ML-r²SCAN predicts that La3Ga6Cu6Ag13Pd3 [R3m] has a formation enthalpy of -0.24 eV atom⁻¹. ML-r²SCAN gives PdPtC [P-3m1, no. 164] a formation enthalpy of 0.11 eV atom⁻¹. ML-r²SCAN gives Bi2B6O9 [C2, no. 5] an effective mass of electrons of 0.56 mₑ. ML-r²SCAN+rVV10 gives Sr2CaHf2Cu3Sn4S18 [P-1, no. 2] a bulk modulus B of 46.5 GPa. ML-r²SCAN predicts that the (212) facet of Bi2Si2O7 [P-1, no. 2] has a VBM depth below vacuum of 6.49 eV. ML-r²SCAN predicts that RbLi4Tl3Zn3HgS8 [I-4m2, no. 119] (remark: without LO-TO splitting) has a highest Γ-point phonon frequency of 409 1/cm. ML-r²SCAN predicts that Rh3TaNb4 [Immm, no. 71] has a plasma energy of 5.36 eV. ML-r²SCAN predicts that a-Al2O3–La2O3–SiO2–Ta2O5 (24.8 mol% Al2O3, 24 mol% La2O3, 34.7 mol% SiO2, 16.5 mol% Ta2O5) (remark: a learned potential made the glass) has a formation energy per atom of -3.27 eV atom⁻¹. ML-HSE06 + SOC gives the AlAs/AlAsSb (12.5% Sb) heterojunction (substrate: InP(001)) (remark: this method failed a lab check) a band offset CBM(AlAs0.875Sb0.125) − CBM(AlAs) of 0.04 eV. ML-r²SCAN+rVV10 predicts that a-Ta2O5–La2O3–Nb2O5 (49 mol% Ta2O5, 36 mol% La2O3, 15 mol% Nb2O5) (remark: a learned potential made the glass) has a mass density of 6.87 g/cm^3. ML-r²SCAN+D3 predicts that a-Ta17Ge10Te23S50 (at.%) (remark: a learned potential made the glass) has a formation energy per atom of -0.44 eV atom⁻¹. ML-r²SCAN predicts that the AlAs(001)–FeB4 interface has an interface energy of 1.95 J/m². ML-r²SCAN with HSE06 band edges gives Mg_Li in LiNbO3 [R-3, no. 148] (in the growth limit that most favours this defect) (remark: further charges may be stable) a formation energy (EF = Eg/2) of -1.06 eV. ML-r²SCAN+rVV10 predicts that Li5PSe4Cl2 [P21] has a formation enthalpy of -1.27 eV atom⁻¹. ML-r²SCAN+U gives the (110) surface of NiSc3O6 [P-1] a surface energy γ of 1.07 J/m². ML-r²SCAN+rVV10 predicts that Sr2AlTe2AuS4 [P2_1, no. 4] has a bulk modulus B of 31.8 GPa.